Note: every value here is a machine-learned estimate of the named method's result; none was calculated or measured. Some random noise has been added.

The minimum segregation energy (interface minus semiconductor interior, at the most favourable site) for interstitial tungsten at an interface site in the Ti2Pd3/silicon(001) stack (remark: an idealized interface), according to estimated r2SCAN meta-GGA, is -1.9 eV.
Our estimated r2SCAN meta-GGA estimate of the segregation energy for the scandium interstitial sitting between the tantalum (bcc) film and the germanium(110) surface (remark: an idealized interface) is -2.7 eV.
Turning to Ta on Si's site next to Zn on Si's site in diamond cubic Si (Fd-3m), the estimated HSE06 hybrid DFT E_bind (isolated defects minus complex) for neutral pair from neutral constituents amounts to 1.8 eV.
Q: What is the estimated r2SCAN meta-GGA work of separation after relaxation for a layer of aluminum(111) on a substrate of C49-type hafnium disilicide (101) with a sheet density of 1.3e15 chlorine atoms per cm² sandwiched between them (remark: not checked against measurements)? A: 0.84 J/m².
Result for the aluminum(111)/antifluorite-type lithium oxide (111) interface with an amount of fluorine equivalent to 2/3 ML (remark: this method failed a lab check: a work of adhesion's change between two substrates), estimated r2SCAN+rVV10 level, work of adhesion (energy per area to part the interface into relaxed surfaces, leaving the impurity where the energy is lower): 0.6 J/m².
Result for substitutional sulfur at the SiGe(110) face beneath a layer of Y3Si5 (remark: an idealized interface), estimated r2SCAN meta-GGA level, segregation energy (dopant energy at the best interface site minus that inside the semiconductor): -3.62 eV.
The estimated r2SCAN+rVV10 result for the relaxed work of separation (impurity left on the energetically preferred surface) of a layer of tin(100) on a substrate of rutile-type tin dioxide (101) with fluorine at a dose of 4.6e14 cm^-2 sandwiched between them (remark: this method failed a lab check: a work of adhesion's change between two substrates) is 1.8 J/m².
The work of adhesion (energy per area to part the interface into relaxed surfaces, leaving the impurity where the energy is lower) that estimated r2SCAN meta-GGA assigns to rhenium diboride-type rhenium diboride (10-10) covered first with sulfur at a dose of 1.0e15 cm^-2 and then with nickel monoaluminide (110) (remark: not checked against measurements) is 0.23 J/m².
Density functional theory with estimated HSE06 hybrid DFT puts the binding energy of the complex (positive if bound) for neutral defects for P on Sn's site next to interstitial Zn in rutile SnO2 (P42/mnm) at 1.30 eV.
With estimated r2SCAN meta-GGA, the interfacial segregation energy for selenium occupying one Si site at the silicon(001) face beneath a layer of scandium dodecaboride (remark: an idealized interface) is -2.20 eV.
This section concerns the interface between iridium(111) and zirconia(-111) (baddeleyite type) containing 4.5 atoms of carbon per square nanometre (remark: not checked against measurements), whose relaxed work of adhesion in estimated r2SCAN meta-GGA is 0.7 J/m².
The segregation energy (minimum dopant energy over interface sites minus its energy within the semiconductor) for a single palladium interstitial at the interface that silicon(001) forms with Mo3Ge (remark: an idealized interface), according to estimated r2SCAN meta-GGA, is -1.51 eV.
